ML estimates for real and hypothetical materials:

Formula, Space group, Case, Method, Site-exchange energy for two neighboring atoms [eV]
trigonal Zn3Cu10PbO14 (zinc copper lead oxide), P-3, "Cu_Pb + Pb_Cu antisite pair, charge: 0", ML-r²SCAN, 1.56